These calculated values have been blurred a little, so none is exact

Calculations on a vacancy of Y next to interstitial H in cubic Y2O3 (Ia-3) with approximate hybrid DFT (HSE06) yield an association energy (neutral pair from neutral constituents, energy cost of separating the pair) of 4.91 eV.